ML-r²SCAN+rVV10 gives the (0001) surface of BaCa2Te3 in P-3m1 a valence band maximum below the vacuum level of 3.2 eV.
ML-r2SCAN predicts that the (011) surface of Sn2SiS6 in Ibam has a valence band maximum below the vacuum level of 6.5 eV.
ML-r2SCAN predicts that TlCsTe in C2/m has a modulus of rigidity of 5 GPa.
ML-r²SCAN+rVV10 gives orthorhombic P2O5 (100) covered by cubic LaPd3 (100), fit 2 (remark: this method failed a lab check) a work of separation W_sep of 0.4 J/m^2.